Estimated by a model fitted to DFT

crystal  method  remark  result
Pm-3m BaSnO3(100) on Fm-3m Xe(100)  ML-predicted r²SCAN+rVV10  -  work of separation (WoS) 0.3 J/m2
molybdenum monocarbide (10-11) [P-6m2]/beryllium sulfide (110) [F-43m] interface  ML-predicted r²SCAN+rVV10  this method failed a lab check: work of separation  work of separation (WoS) 1.3 J/m2
copper gallium diselenide (101) [I-42d]/germanium(110) [Fd-3m] interface  ML-predicted r²SCAN+rVV10  -  work of separation (WoS) 1.1 J/m2
silver(100) [Fm-3m]/YPt3(100) [Pm-3m] interface  ML-predicted r²SCAN+rVV10  -  work of separation (WoS) 3.6 J/m2
dimolybdenum carbide (010) [Pbcn]/zirconium nitride (100) [Fm-3m] interface  ML-predicted r²SCAN+rVV10  -  work of separation (WoS) 3 J/m2
R-3m KSmS2(10-14) on Pnma AlO2H(100)  ML-predicted r²SCAN+rVV10  -  work of separation (WoS) 0.5 J/m2
corundum-structured alumina(01−12)/ruthenium aluminide (110) interface  ML-predicted r²SCAN+rVV10  this method failed a lab check: a work of adhesion's change between two substrates  interfacial cleavage energy 1.5 J/m2
scandium monoselenide (100) [Fm-3m]/yttrium monosilicide (001) [Cmcm] interface  ML-predicted r²SCAN+rVV10  -  work of separation (WoS) 1.4 J/m2